According to ML-HSE, Cd2SeS (I-42d) has a predicted band gap of 1.78 eV.